# Estimates from a network trained on simulations for materials that may not exist

Within ML-r2SCAN+D3, a-As-Te-S-Ge (38 at.% Te, 8 at.% S and 5 at.% Ge, balance As) (remark: a learned potential made the glass) is found to have a formation energy per atom of 0.1 eV per atom. amorphous silicon strontium scandium oxide (Si0.38Sr0.37Sc0.25O1.505) was studied in ML-DFT (r2SCAN) (remark: a learned potential made the glass), where its formation energy per atom equals -3.3 eV per atom. amorphous Si52Y42Al6 oxynitride with 24% N was studied in ML-DFT (r2SCAN) (remark: a learned potential made the glass), where its formation energy per atom equals -2.8 eV per atom. amorphous Si17Sb9Se74 was studied in ML-r2SCAN+D3 (remark: a learned potential made the glass), where its formation energy per atom equals -0.2 eV per atom. Within ML-DFT (r2SCAN), a-Sc17.1Si16.4Ti2.7Y1.9O52.7N9.3 (remark: a learned potential made the glass) is found to have a formation energy per atom of -3.0 eV per atom. amorphous SiO2-La2O3-MgO (molar ratio 70.7:19.8:9.6) was studied in ML-DFT (r2SCAN) (remark: a learned potential made the glass), where its formation energy per atom equals -3.2 eV per atom. amorphous As46Te54 was studied in ML-r2SCAN+D3 (remark: a learned potential made the glass), where its formation energy per atom equals 0.1 eV per atom. amorphous As87Hf9Ta4 oxide was studied in ML-DFT (r2SCAN) (remark: a learned potential made the glass), where its formation energy per atom equals -2.0 eV per atom. Within ML-DFT (r2SCAN), amorphous silicon magnesium aluminum oxide (Si0.47Mg0.31Al0.22O1.58) (remark: a learned potential made the glass) is found to have a formation energy per atom of -3.0 eV per atom. amorphous aluminum silicon lanthanum yttrium oxide (Al0.35Si0.33La0.16Y0.16O1.665) was studied in ML-DFT (r2SCAN) (remark: a learned potential made the glass), where its formation energy per atom equals -3.3 eV per atom. a-(Ga0.67Al0.33)2O3 was studied in ML-DFT (r2SCAN) (remark: a learned potential made the glass), where its formation energy per atom equals -2.5 eV per atom. Within ML-r2SCAN+D3, a-Se-As-Ge-Te (35 at.% As, 13 at.% Ge and 13 at.% Te, balance Se) (remark: a learned potential made the glass) is found to have a formation energy per atom of 0.0 eV per atom.